According to ML-DFT (r2SCAN), TiRhGe [P-62m] has a ΔE_f of -0.8 eV/atom.
At the ML-DFT (r2SCAN) level, SrSc4ZnIn2 [R-3m] shows an estimated electronic band gap of 0.0 eV.
At the ML-r²SCAN with HSE06 band edges level, interstitial Ge in CaGeN2 [Pbca] (in the growth that favours it most) (remark: further charges may be stable) shows a defect formation energy at mid-gap of 4.7 eV.
At the ML-r²SCAN with HSE06's shift level, amorphous Se10Te80P10 (remark: a learned potential made the glass; this method failed a lab check) shows an estimated E_Tauc of 0.5 eV.